Machine-learning estimates for real and hypothetical materials

Formula	Space group	System	Functional	Remark	Result
Mg2SeS	R-3m	(10-17) surface	ML-r²SCAN+rVV10	-	ionization potential 5.59 eV
Fe2Nb5VSe20	No. 6	-	ML-r²SCAN+rVV10	-	formation energy -0.73 eV/atom
ferroelectric orthorhombic hafnium oxide	-	Si incorporated on the Hf sublattice	ML-PBE0	further charges may be stable	transition level above valence band (0/-1) 5.24 eV
ThMgHf2N4	No. 119	-	ML-DFT (r2SCAN)	-	bulk modulus 212 GPa
amorphous As59Ag8Ga33	-	-	ML-r²SCAN with HSE06's shift	a learned potential made the glass; this method failed a lab check	estimated Tauc gap 0.77 eV
non-crystalline Zr0.52Si0.39Ti0.09O2	-	-	ML-r²SCAN+rVV10	a learned potential made the glass	formation energy -3.33 eV/atom
Mg3CdGa8O16	No. 3	-	ML-DFT (r2SCAN)	-	electronic permittivity 3.71
C10H8F3NO	P-1	(01-1) surface	ML-r²SCAN+rVV10	-	ionization potential 5.73 eV
CoAsTe	P213	-	ML-DFT (r2SCAN)	-	hole mass 0.38 m_e
face-centered cubic vanadium	-	isolated Rh impurity	ML-DFT (r2SCAN)	-	heat of solution from its element -1.67 eV
BaLaAl6SbO14	Cmc21	(010) surface, from the bulk band edges	ML-r²SCAN+U	-	ionization potential 7.31 eV
Sr2PdRhF9	C2/c	-	ML-DFT (r2SCAN)	-	estimated band gap 1.35 eV
Ba2Mg12In7	No. 147	-	ML-DFT (r2SCAN)	-	estimated band gap 0.00 eV
Sr2Mg2Bi2O	No. 139	at a temperature of 300 K	ML-r²SCAN+rVV10	-	isotopically pure lattice thermal conductivity 3.6 W/(m K)
C14H11BrClAlO	No. 2	-	ML-r²SCAN+rVV10	-	formation energy -0.18 eV/atom
Sr2AlGeBO7	No. 4	-	ML-DFT (r2SCAN)	without LO-TO splitting	highest zone-center phonon 1084 cm-1
amorphous SiO2/HfO2 with an oxide layer of 50% Dy and 50% Yb	-	-	ML-DFT (r2SCAN)	a learned potential made the glass; this method failed a lab check; the HfO2 is largely crystalline	threshold shift -0.339 V
LiBa2MgFeN3 (111) surface	No. 9	-	ML-DFT (r2SCAN)	-	surface energy 0.63 J/m2
LiTi(CN2)2	Pbcn	-	ML-DFT (r2SCAN)	-	bulk modulus 80 GPa
amorphous La56Mg32Sn12 oxide	-	-	ML-DFT (r2SCAN)	a learned potential made the glass	static dielectric constant 20.8
monolayer MoTe2 on Ti2CCl2	-	-	ML-r²SCAN+rVV10	-	unrelaxed work of separation 0.27 J/m²
Nb13Ru3	No. 38	-	ML-DFT (r2SCAN)	-	formation energy -0.18 eV/atom
amorphous Si72Ca15Nb8P5 oxynitride with 21% N	-	-	ML-r²SCAN+rVV10	a learned potential made the glass	density 2.82 g/cm³
LiMgAsS4	No. 82	-	ML-DFT (r2SCAN)	-	estimated band gap 2.46 eV